ML-r²SCAN predicts that Sc4La2Ru (space group R-3m, rhombohedral) has a colour CIELAB (L*) of 80. ML-r²SCAN predicts that ordered Ca3As0.4P0.6Pd3 (space group P21/c, monoclinic) has a colour CIELAB (L*) of 73. ML-r²SCAN predicts that LaMn3Ru4 (space group R-3m) has a colour CIELAB (L*) of 81. ML-r²SCAN predicts that Ba2Y5Ga3 (space group P-4m2, tetragonal) has a colour CIELAB (L*) of 77. ML-r2SCAN+rVV10 gives BaHfSe3 (space group P63/mmc) a colour CIELAB (L*) of 60. ML-r²SCAN gives LuMoGe (space group Cmcm, orthorhombic) a colour CIELAB (L*) of 76. ML-r²SCAN gives Mg2NiSn (space group Imm2, orthorhombic) a colour CIELAB (L*) of 80. ML-r²SCAN gives LaRh3Bi2 (space group P4/nmm, tetragonal) a colour CIELAB (L*) of 75. ML-r²SCAN gives MgPdAl9 (space group P63/mmc, hexagonal) a colour CIELAB (L*) of 90. ML-r²SCAN predicts that Ca3CuPt2 (space group Cmmm, orthorhombic) has a colour CIELAB (L*) of 86. ML-r²SCAN gives TiIn3B (space group P6/mmm, hexagonal) a colour CIELAB (L*) of 83. ML-r²SCAN gives Mg2Zr2Ga5 (space group P4/mmm, tetragonal) a colour CIELAB (L*) of 80. ML-r²SCAN predicts that CoV2N3 (space group R-3m) has a colour CIELAB (L*) of 76. ML-r²SCAN gives Mo3GeB4 (space group Amm2) a colour CIELAB (L*) of 79. ML-r²SCAN gives OSn2Ga2 (space group P4/mbm, tetragonal) a colour CIELAB (L*) of 86. ML-r²SCAN predicts that Ni6Sn4Ir3Au (space group P3m1) has a colour CIELAB (L*) of 78.